ML-r²SCAN predicts that ScAg₃Cu₂ in P6/mmm, no. 191 has a dip reflectance of 47.5 %.
ML-r²SCAN predicts that ScBi2Al6 in P6/mmm has a dip reflectance of 65.7 %.
ML-r²SCAN gives HoPt₄Zn in F-43m, no. 216 a dip reflectance of 50.6 %.
ML-r²SCAN predicts that LaRuCo₂ in P4/mmm, no. 123 has a dip reflectance of 54.4 %.